Machine-learning estimates, not calculations

- 3C-SiC, 1NN complex of Ga occupying one Si site with Ge on the Si sublattice: ML-HSE06 neutral complex dissociation energy -0.06 eV
- zinc-blende GaAs, Ga-on-As substitution paired with Ag at a site normally held by Ga at nearest-neighbour distance: ML-predicted HSE06 binding energy (positive if they attract) (Ag_Ga(-1) + Ga_As(0) → Ag_Ga–Ga_As(-1)) 1.01 eV
- CaF2 [Fm-3m], S on the F site next to the F vacancy: ML-HSE06 binding energy, neutral complex from neutral partners 4.63 eV
- monoclinic HfO2, Cr interstitial next to interstitial Ni: ML-HSE06 (remark: shallow levels aren't counted) ε(-1/-2) above the valence band maximum 5.32 eV
- rutile TiO2 [P42/mnm], Ba on Ti's site next to P on Ti's site: ML-predicted HSE06 (remark: shallow levels aren't counted) thermodynamic charge transition level (+2/+1) from the valence band 0.31 eV
- bulk 2H-WS2, nearest-neighbour pair of Si substituting for S and substitutional Re on the W site: ML-estimated HSE06 defect-pair binding energy for Re_W(+1) + Si_S(0) → Re_W–Si_S(+1) 0.42 eV
- wurtzite AlN, As_Al substitution next to Ge on the Al site: estimated HSE06 (remark: shallow levels aren't counted) ε(+1/-1) above the valence band maximum 4.38 eV
- In2O3 [Ia-3], In-site Mn with an adjacent In vacancy [-2], bixbyite: surrogate r2SCAN hopping barrier for long-range diffusion 2.24 eV
- In0.5Ga0.5As, with In and Ga in alternate (001) planes (the real alloy is mostly random), Sn interstitial with charge 0: ML-estimated HSE06 migration barrier 0.62 eV
- SiGe, ordered as zinc blende (the real alloy is random), Br on Si's site next to Sb on Si's site: ML-estimated HSE06 binding energy (positive if they attract) (Br_Si(-1) + Sb_Si(+1) → Br_Si–Sb_Si(0)) 0.44 eV
- hexagonal germanium(IV) oxide, vanadium at an interstitial site adjacent to Cr at an interstitial site: ML-HSE06 binding energy (Crᵢ× + vanadiumᵢ× → (Crᵢ-vanadiumᵢ)×, positive if bound) 1.48 eV
- zinc-blende GaP [F-43m], single Cl interstitial directly beside the Lu_Ga substitutional defect: surrogate HSE06 binding energy (attraction positive) for Lu_Ga(0) + Cl_i(+1) → Lu_Ga–Cl_i(+1) 0.39 eV